Predictions of a model fitted to DFT for materials that may not exist:

With ML-r²SCAN+rVV10 with HSE06 band edges, we obtain for the WO3(001) [P4/nmm]/Ba2TiO4(10-1) [P2_1/c] heterojunction a valence offset (film less substrate) of -1.13 eV.

With ML-r²SCAN+rVV10 with HSE06 band edges, we obtain for the BaWO4(001) [I4_1/a]/GeTe(110) [Fm-3m] heterojunction a valence offset (film less substrate) of -4.05 eV.

With ML-r²SCAN+rVV10 with HSE06 band edges, we obtain for the GdTaO4(010) [P2/c]/NaF(100) [Fm-3m] heterojunction (remark: 4f levels left out) a valence offset (film less substrate) of 1.77 eV.

With ML-r²SCAN+rVV10 with HSE06 band edges, we obtain for the RuSi(110) [P2_13]/La2Si2O7(011) [P2_1/c] heterojunction a valence offset (film less substrate) of 2.90 eV.

With ML-r²SCAN+rVV10 with HSE06 band edges, we obtain for Ia-3 Gd2O3(110) on I41/amd CaCrO4(101) (remark: 4f levels left out) a valence offset (film less substrate) of 1.21 eV.

Calculations on R-3c Ga2O3(0001) on Pm-3m SrTiO3(110) with ML-r²SCAN+rVV10 with HSE06 band edges yield a valence offset (film less substrate) of -0.48 eV.

With ML-r²SCAN+rVV10 with HSE06 band edges, we obtain for the YN(100) [Fm-3m]/CaSnO3(01-12) [R-3] heterojunction, coincidence cell 4 a valence offset (film less substrate) of 2.86 eV.

With ML-r²SCAN+rVV10 with HSE06 band edges, we obtain for F-43m ZnTe(110) on Fd-3m MgAl2O4(100) a valence offset (film less substrate) of 3.81 eV.

Calculations on the BaSrTi2O6(100) [I4mm] [perovskite (110)]/InGaSb2(100) [P-4m2] [zincblende (110)] heterojunction with ML-r²SCAN+rVV10 with HSE06 band edges yield a valence offset (film less substrate) of -3.36 eV.

With ML-r²SCAN+rVV10 with HSE06 band edges, we obtain for P42/mnm GeO2(110) on F-43m NiS(100) a valence offset (film less substrate) of -2.66 eV.

With ML-r²SCAN+rVV10 with HSE06 band edges, we obtain for the MgB9N(0001) [R-3m]/Ca2AsI(0001) [R-3m] heterojunction a valence offset (film less substrate) of -0.11 eV.

With ML-r²SCAN+rVV10 with HSE06 band edges, we obtain for the PtAs2(100) [Pa-3]/InF3(10-14) [R-3c] heterojunction a valence offset (film less substrate) of 4.64 eV.

With ML-r²SCAN+rVV10 with HSE06 band edges, we obtain for the LiBr(100) [Fm-3m]/Ca3VN3(100) [Cmcm] heterojunction a valence offset (film less substrate) of -3.13 eV.

With ML-r²SCAN+rVV10 with HSE06 band edges, we obtain for Cc Cu2GeS3(010) on Cmc21 Bi2GeO5(110) a valence offset (film less substrate) of 2.22 eV.

Calculations on the BaZrO3(110) [Pm-3m]/BeSiN2(010) [Pna2_1] heterojunction with ML-r²SCAN+rVV10 with HSE06 band edges yield a valence offset (film less substrate) of -1.19 eV.

With ML-r²SCAN+rVV10 with HSE06 band edges, we obtain for the CaSb2O6(10-11) [P-31m]/RbTbSe2(10-11) [R-3m] heterojunction (remark: 4f levels left out) a valence offset (film less substrate) of -3.07 eV.